These calculated values have been blurred a little, so none is exact

Calculations on Mg<sub>Hf</sub>-Ta<sub>Hf</sub> in HfO<sub>2</sub> (Pca2<sub>1</sub>, no. 29) with approximate hybrid DFT (HSE06) (remark: some electrons of Mg_Hf–Ta_Hf(-7) may be the host's own; Mg_Hf–Ta_Hf(-7) may not be converged; some electrons of Ta_Hf(-5) may be the host's own; Ta_Hf(-5) may not be converged) yield a pair binding energy for Mg<sub>Hf</sub><sup>-2</sup> + Ta<sub>Hf</sub><sup>-5</sup> -> (Mg<sub>Hf</sub>–Ta<sub>Hf</sub>)<sup>-7</sup> (> 0 is attractive) of -1.38 eV.